# Values estimated by a neural network for possibly hypothetical materials

## gadolinium pyrogermanate (space group P1, #1)
ML-DFT-r2SCAN results
hole mass: 9.5 m_e

## Sc₂RaF₈ (space group C2/m, #12)
ML-DFT-r2SCAN results
hole mass: 6.3 m_e

## Li2TiSe3 (space group C2/m)
ML-r2SCAN+rVV10 results
hole mass: 0.50 m_e

## PdAmLi₂F₆ (space group Pmma, #51)
ML-DFT-r2SCAN results
hole mass: 14.8 m_e

## IrBaRa₂O₆ (space group R-3, #148)
ML-DFT-r2SCAN results
hole mass: 3.7 m_e

## FeAs3O6 (space group Cmmm)
ML-r2SCAN+U results
hole mass: 1.64 m_e

## Bi₂CdCaK₂ (space group Ibam, #72)
ML-r2SCAN+rVV10 results
hole mass: 0.83 m_e

## SrCaAgF5 (space group R-3m)
ML-DFT-r2SCAN results
hole mass: 11.3 m_e

## C₁₆H₁₂CuN₄O₄ (space group C2/c, #15)
ML-r2SCAN+rVV10 results
hole mass: 16.6 m_e

## AlClO₄·H₂O (space group Pbca, #61)
ML-r2SCAN+rVV10 results
hole mass: 4.8 m_e

## Si₂H₇GdO₈S (space group P-1, #2)
ML-r2SCAN+rVV10 results
hole mass: 11.1 m_e

## W₂La₂O₉ (space group P2₁/c, #14)
ML-DFT-r2SCAN results
hole mass: 5.5 m_e

## HfNdCsP₄Se₅S₈ (space group P-1, #2)
ML-r2SCAN+rVV10 results
hole mass: 3.8 m_e

## InZnTeP₃S₉ (space group P-1, #2)
ML-r2SCAN+rVV10 results
hole mass: 1.94 m_e

## Mn₄MgCa₇As₈ (space group Ibam, #72)
ML-DFT-r2SCAN results
hole mass: 1.74 m_e

## Tl₂Mn₃H₄V₄O₁₂ (space group R-3m, #166)
ML-r2SCAN+U results
hole mass: 12.5 m_e

## Ni2MnTi3(PO4)6 (space group R3)
ML-r2SCAN+U results
hole mass: 21.2 m_e

## RbCdTaS4 (space group P21/m)
ML-r2SCAN+rVV10 results
hole mass: 1.46 m_e

## Pb₄(CO₃)I₆·H₂O (space group P2₁/m, #11)
ML-r2SCAN+rVV10 results
hole mass: 1.00 m_e

## KWO(As2O7) (space group R-3m)
ML-r2SCAN+U results
hole mass: 5.3 m_e

## TaSnNiO₆ (space group P4₂nm, #102)
ML-r2SCAN+U results
hole mass: 1.90 m_e

## SnGa₅TlTe₉Se₂ (space group R3m, #160)
ML-r2SCAN+rVV10 results
hole mass: 0.78 m_e

## C2H4K2N8O2 (space group P21/c)
ML-r2SCAN+rVV10 results
hole mass: 11.1 m_e

## C₁₅H₁₂FClN₂O₃ (space group Cc, #9)
ML-r2SCAN+rVV10 results
hole mass: 11.4 m_e